Output of a DFT surrogate for real and hypothetical materials (not simulated directly):

Crystal & Functional & Remark & Hole barrier from the first layer into the second [eV] \\
\hline
GaAs0.875P0.125/Al0.6875Ga0.3125P on AlP(001) & ML-HSE06 + spin-orbit coupling & this method failed a lab check & 1.05 \\
Al0.5625Ga0.4375As/Si0.75Ge0.125Sn0.125 heterojunction, pseudomorphic on GaAs(001) & ML-HSE06 + spin-orbit coupling & this method failed a lab check & -0.47 \\
In0.5625Ga0.4375As/Al0.5625Ga0.4375As0.375Sb0.625 on GaAs0.8125Sb0.1875(001) & ML-HSE06 + spin-orbit coupling & this method failed a lab check & -0.34 \\
GaAs/InAs0.875Sb0.125 heterojunction, pseudomorphic on Ge(110) & ML-HSE06 + spin-orbit coupling & this method failed a lab check & -0.63 \\
Hg0.125Zn0.5Mg0.375S0.6875Se0.3125/Al0.3125Ga0.6875As0.9375Sb0.0625 heterojunction, pseudomorphic on In0.5Ga0.5As(110) & ML-HSE06 + spin-orbit coupling & this method failed a lab check & -1.36 \\
Hg0.625Cd0.375Se/In0.25Al0.25Ga0.5Sb heterojunction, pseudomorphic on GaSb(001) & ML-HSE06 + spin-orbit coupling & this method failed a lab check & -0.87 \\
Al0.6875Ga0.3125As/In0.6875Al0.3125Sb0.5P0.5 heterojunction, pseudomorphic on GaAs(001) & ML-HSE06 + spin-orbit coupling & this method failed a lab check & -0.85 \\
Al0.8125Ga0.1875As/Al0.3125Ga0.6875As heterojunction, pseudomorphic on GaAs(001) & ML-HSE06 + spin-orbit coupling & this method failed a lab check & -0.30 \\